Surrogate-model predictions

surrogate r²SCAN+rVV10 gives the Ir2P (110)/CdO (100) interface (remark: this method failed a lab check: work of separation) an interface separation energy of 1.25 J/m2.

surrogate r²SCAN+rVV10 predicts that the FeNi3 (110)/V (110) interface has an interface separation energy of 5.52 J/m2.

surrogate r²SCAN+rVV10 predicts that the NiMnSb (111)/Ta2O5 (100) interface (remark: this method failed a lab check: work of separation) has an interface separation energy of 1.65 J/m2.

surrogate r²SCAN+rVV10 predicts that the FeGa3 (111)/DyCl3 (010) interface has an interface separation energy of 0.57 J/m2.

surrogate r²SCAN+rVV10 predicts that P-31m Ta2N(10-10) on R-3 MgTiO3(01-12) (remark: this method failed a lab check: work of separation) has an interface separation energy of 2.98 J/m2.

surrogate r²SCAN+rVV10 gives the Sn (100)/Cu3TaSe4 (110) interface (remark: this method failed a lab check: work of separation) an interface separation energy of 0.67 J/m2.

surrogate r²SCAN+rVV10 predicts that Mg(0001) on La2SiO5(100) (X1 oxyorthosilicate structure) (remark: this method failed a lab check: a work of adhesion's change between two substrates) has a work of interfacial separation per unit area of 0.86 J/m2.

surrogate r²SCAN+rVV10 predicts that the Sr (001)/cubic perovskite-structured KTaO3 (110) interface (remark: this method failed a lab check: a work of adhesion's change between two substrates) has a work of interfacial separation per unit area of 1.15 J/m2.

surrogate r²SCAN+rVV10 gives I4/mmm La2BiO2(103) on F-43m ZnSe(110) (remark: this method failed a lab check: work of separation) an interface separation energy of 0.65 J/m2.

surrogate r²SCAN+rVV10 predicts that I4/mmm Th2N2Te(101) on Pnma PbBr2(001) has an interface separation energy of 0.64 J/m2.

surrogate r²SCAN+rVV10 gives the NdCd (111)/TbHg (110) interface an interface separation energy of 2.24 J/m2.

surrogate r²SCAN+rVV10 predicts that the PrCd (110)/LaSeF (10-10) interface (remark: this method failed a lab check: work of separation) has an interface separation energy of 0.92 J/m2.